Values estimated by a neural network (not first-principles results)

Compound & Space group & Functional & CBM effective mass [m₀] \\
\hline
LiSr5GdMg5O12 & P21/m & ML-r2SCAN & 0.66 \\
ordered ZnSi0.5Ge0.5F6 & Fm-3m & ML-r2SCAN & 0.54 \\
Ca2ZnCrN4 & Pmn21 & ML-r2SCAN & 2.54 \\
TlReO4 & P21/c & ML-r2SCAN+U & 4.1 \\
MgAl2SiAs4 & Pmc21 & ML-r2SCAN+rVV10 & 0.37 \\
FeOI & Pmmn & ML-r2SCAN+U+rVV10 & 2.31 \\
K2ThS3 & C2/m & ML-r2SCAN & 1.10 \\
K2MgSnS4 & I-4 & ML-r2SCAN+rVV10 & 0.46 \\
K3BaTlSn2S6 & P212121 & ML-r2SCAN+rVV10 & 0.96 \\
Ra2CeNbO6 & C2/m & ML-r2SCAN+U & 0.83 \\
Li4Y3ScS8 & R-3m & ML-r2SCAN & 0.60 \\
Rb3Mg2USe6 & C2/m & ML-r2SCAN+rVV10 & 7.4 \\
CsVW2S6 & P-62m & ML-r2SCAN+rVV10 & 2.06 \\
K2Ca3Br8 & C2/m & ML-r2SCAN+rVV10 & 0.43 \\
CuZnSi2O6 & C2/c & ML-r2SCAN & 18.5 \\
BaGd2O4 & Fd-3m & ML-r2SCAN & 0.51 \\
Ag3BiMg2O6 & C2/m & ML-r2SCAN & 0.46 \\
C6H4Cl2O2S & P21/c & ML-r2SCAN+rVV10 & 5.0 \\
C11H12F2O4 & C2 & ML-r2SCAN+rVV10 & 6.4 \\
K3Ce3HfS8 & R-3m & ML-r2SCAN+rVV10 & 0.91 \\
Er2SiO4Te & Pbcm & ML-r2SCAN & 1.51 \\
C7H12O4 & Imm2 & ML-r2SCAN+rVV10 & 4.4 \\
LiSr2AcS4 & P2/m & ML-r2SCAN+rVV10 & 0.51 \\
CsRbSnCl4 & I4mm & ML-r2SCAN+rVV10 & 0.37 \\
Hg2Zn2TeS3 & C2 & ML-r2SCAN & 0.100 \\
Zn15H20Cl2NRh & P21/m & ML-r2SCAN+rVV10 & 0.71 \\
RbGaAsP2O8(OH) & P-1 & ML-r2SCAN & 0.65 \\
Fr7In2Au7S17 & Cm & ML-r2SCAN+rVV10 & 1.40 \\
Rb2AgH3 & Cmce & ML-r2SCAN & 0.65 \\
Ba2Co3O8 & P63mc & ML-r2SCAN+U & 12.6 \\
Rb3K(BF4)4 & Pm & ML-r2SCAN & 0.65 \\
Ca2Mg3AlH13 & R-3 & ML-r2SCAN & 0.70 \\